Machine-learning estimates for materials that may not exist (not simulated directly)

Formula; Functional; Remark; Work of separation [J/m²]
cubic LaRu2 (111) on a rhombohedral LaSb5O12 (10-14) substrate; ML-r2SCAN+rVV10; this method failed a lab check; 3.26